These calculated values have been blurred a little, so none is exact.

For a Σ5 twist (100) grain boundary in Cu with S in hole 3 and C for its roomy atom and its tight atom taken out, the grain boundary segregation energy per defect expected from approximate r2SCAN meta-GGA is about -0.5 eV.
Result for interstitial As (Asᵢ) diffusion in monoclinic HfO₂ (P2₁/c, -1 charge state), approximate r2SCAN meta-GGA level, migration energy for two-dimensional diffusion in the (1 0 0) plane: about 1.55 eV.
With exchange and correlation described by approximate r²SCAN (VASP, relaxed), the change in electron Schottky barrier height for the B-doped a-Ti₀.₅₀Si₀.₅₀/Si contact (sample 14, dopant on Si site 1 in plane 2, with 4 Si neighbors) is 0.0 eV.
When interstitial H next to interstitial O in β-Si3N4 (P63/m) (remark: the host may rearrange around H_i–O_i(-1)) is treated with approximate r2SCAN meta-GGA, the metastable E(0/−) - E_VBM is 0.8 eV.
Approximate HSE06 hybrid DFT puts the highest solute-jump saddle-point energy Esp for vacancy-assisted diffusion of substitutional Sc on Ga sites in β-Ga₂O₃ (C2/m, -3 charge state) (remark: r2SCAN's barrier changed by -0.47 eV from the smaller supercell to the larger, so it may not be converged in the cell's size) at about 1.91 eV.
The metastable E(−/2−) - E_VBM obtained with approximate r2SCAN meta-GGA for F on O's site next to a vacancy of Al in rhombohedral LaAlO3 (R-3c) is about 0.34 eV.
